At the ML-r2SCAN+rVV10 with HSE06 band edges level, a Pt₃Ge (101) (I4/mcm)/Si₂CN₄ (100) (Aea2) Schottky contact (remark: this method failed a lab check) shows an electron barrier of 3.9 eV.
At the ML-r2SCAN+rVV10 with HSE06 band edges level, an Y₂BiO₂ (001) (I4/mmm)/SnO₂ (101) (P4₂/mnm) Schottky contact (remark: this method failed a lab check) shows an electron barrier of -0.5 eV.